Estimates, from a fitted model

# ML-estimated modulus of compression [GPa]; ML-estimated average atomic volume [Å³]; ML-estimated formation enthalpy [eV/atom]
Mg(CN)₂, 25, 17.97, -0.28
SrFeSi2O6, 110, 11.96, -2.95
GaSb₄S₈, 29, 24.2, -0.39
CsTlV₀.₀₄FeP₁.₉₆H₃O₁₀, 53, 12.76, -1.85
Ti₃.₂₃Co₄.₇₇B₂, 230, 11.09, -0.55
Zr₅N₆, 210, 11.14, -1.81
La₄Eu₂O₉, 120, 16.43, -3.66
WNi, 270, 13.19, -0.04
CaC2S2O6F3Cl3, 7.3, 19.27, -1.47
TiBrSe, 23, 24.4, -1.40
phosphorus(V) iodide (PI₅), 9, 41.4, -0.08
LaFe₀.₁₁Ni₀.₈₉O₃, 170, 11.41, -2.54
KBa₄Al₃O₉, 80, 16.43, -3.19
AgRh, 160, 15.23, 0.19
Yb₆TeO₁₂, 170, 12.69, -3.29
CsH5N5, 13, 11.96, -0.02
ClH₂, 4.6, 16.70, -0.34
Cr2GeO4 (Fddd), 130, 11.16, -2.05
Ti₀.₃₆V₀.₆₄, 140, 15.26, -0.03
Dy₂SrAl₂S₇ (I4/mmm, #139), 64, 21.9, -1.97
Fe(OLi)2 (P-3m1), 80, 9.26, -1.86
NdPdSi, 110, 20.5, -0.99
Cd₃S₄Sr, 58, 23.7, -1.15
CN2Te2S2O3F3, 14, 16.85, -0.76
CaZn(CO₃)₂, 100, 10.60, -2.10
Pt₀.₉₅Ni₀.₀₅S₁.₃₃, 100, 17.75, -0.39
NH₂, 12, 7.92, -0.13
YSi0.44Pd2.6N0.4, 140, 15.71, -0.96
Ta₀.₅Ga₀.₅, 190, 16.27, -0.29
Fe₂.₅₅Ni₀.₄₅P, 170, 11.43, -0.39
Cr2In2GeO7, 180, 11.36, -2.05
IrFe₄, 170, 12.67, -0.06